Compound, Functional, Remark, n (λ = 633 nm)
amorphous Si27.7B8.3O56.3N7.7, ML-r2SCAN with HSE06's shift, a learned potential made the glass; this method failed a lab check, 1.52
amorphous B22.5Si7.9Ti4.9La2.2O62.5, ML-r2SCAN with HSE06's shift, a learned potential made the glass; this method failed a lab check, 1.63
amorphous Al17.3Ti11.7La8.7O62.3, ML-r2SCAN with HSE06's shift, a learned potential made the glass; this method failed a lab check, 1.98
amorphous Nb67N19Y14 oxynitride with 14% N, ML-r2SCAN with HSE06's shift, a learned potential made the glass; this method failed a lab check, 2.27
amorphous Zr37Hf28Mo25Ti10 oxide, ML-r2SCAN with HSE06's shift, a learned potential made the glass; this method failed a lab check, 2.12
amorphous Si59Li41 oxide, ML-r2SCAN with HSE06's shift, a learned potential made the glass; this method failed a lab check, 1.52
amorphous Al14.5P12.3Ca10.4O62.8, ML-r2SCAN with HSE06's shift, a learned potential made the glass; this method failed a lab check, 1.60
amorphous Ti14.4Pb10.8Si5.8Nb5.1O63.9, ML-r2SCAN with HSE06's shift, a learned potential made the glass; this method failed a lab check, 2.18
amorphous Hf29.9Y7O48.6N14.5, ML-r2SCAN with HSE06's shift, a learned potential made the glass; this method failed a lab check, 2.24
amorphous Zr57N43 oxide, ML-r2SCAN with HSE06's shift, a learned potential made the glass; this method failed a lab check, 2.06
amorphous ZTO (Zn:Sn = 84:16), ML-r2SCAN with HSE06's shift, a learned potential made the glass; this method failed a lab check, 2.09
amorphous Hf26.1Sc5.2Bi3.5O65.2, ML-r2SCAN with HSE06's shift, a learned potential made the glass; this method failed a lab check, 2.14
amorphous (Si0.91Te0.09)O2, ML-r2SCAN with HSE06's shift, a learned potential made the glass; this method failed a lab check, 1.53
amorphous (Hf0.73Si0.2Ge0.07)O2, ML-r2SCAN with HSE06's shift, a learned potential made the glass; this method failed a lab check, 1.95
amorphous Si55Sc28B17 oxide, ML-r2SCAN with HSE06's shift, a learned potential made the glass; this method failed a lab check, 1.62
amorphous Ta16.8Te8.7Ge3W1.5O70, ML-r2SCAN with HSE06's shift, a learned potential made the glass; this method failed a lab check, 2.08
amorphous Ni71Al22Si7 oxynitride with 35% N, ML-r2SCAN with HSE06's shift, a learned potential made the glass; this method failed a lab check, 2.12
"amorphous cobalt-titanium-carbon-nitrogen (34 at.% Co, 22 at.% Ti, 25 at.% C and 19 at.% N, 2.394 g/cc)", ML-r2SCAN with HSE06's shift, a learned potential made the glass; this method failed a lab check, 2.7
amorphous Si82Sr18 oxide, ML-r2SCAN with HSE06's shift, a learned potential made the glass; this method failed a lab check, 1.53
amorphous Fe75Si19Sr6 oxynitride with 50% N, ML-r2SCAN with HSE06's shift, a learned potential made the glass; this method failed a lab check, 2.21
amorphous Si31.2La10.4B1.7O8.5N48.1, ML-r2SCAN with HSE06's shift, a learned potential made the glass; this method failed a lab check, 2.12
amorphous In32.6Ge3.9Sn2.3O61.2, ML-r2SCAN with HSE06's shift, a learned potential made the glass; this method failed a lab check, 2.11
amorphous Hf66Mg18Ta11Si5 oxynitride with 33% N, ML-r2SCAN with HSE06's shift, a learned potential made the glass; this method failed a lab check, 2.26
amorphous SiN0.724 (3.016 g/cc), ML-r2SCAN with HSE06's shift, a learned potential made the glass; this method failed a lab check, 2.9
amorphous Hf29.1Ba6.4O64.5, ML-r2SCAN with HSE06's shift, a learned potential made the glass; this method failed a lab check, 2.01
amorphous Al53Zn47 oxynitride with 41% N, ML-r2SCAN with HSE06's shift, a learned potential made the glass; this method failed a lab check, 2.01
amorphous Ta18.4B9P3.7O68.8, ML-r2SCAN with HSE06's shift, a learned potential made the glass; this method failed a lab check, 1.89
amorphous Ti13.2Nb10.7Hf7.6O68.5, ML-r2SCAN with HSE06's shift, a learned potential made the glass; this method failed a lab check, 2.26
amorphous Zr21.7Ga10.7W2.1O65.6, ML-r2SCAN with HSE06's shift, a learned potential made the glass; this method failed a lab check, 2.10
amorphous Si18.9Sr14.7Zr8.4O35.4N22.6, ML-r2SCAN with HSE06's shift, a learned potential made the glass; this method failed a lab check, 1.93
amorphous B84Bi16 oxide, ML-r2SCAN with HSE06's shift, a learned potential made the glass; this method failed a lab check, 1.70
amorphous Si29In28Sn22Ga21 oxide, ML-r2SCAN with HSE06's shift, a learned potential made the glass; this method failed a lab check, 1.86